Calculated results with some random noise added

| compound | case | method | energy lowering upon pairing, Hf_Al(+1) + Mg_Al(0) → Hf_Al–Mg_Al(+1) [eV] |
|---|---|---|---|
| 2H-AlN | 1NN complex of the Mg-on-Al substitution with a single Hf atom replacing Al | approximate HSE06 | 0.31 |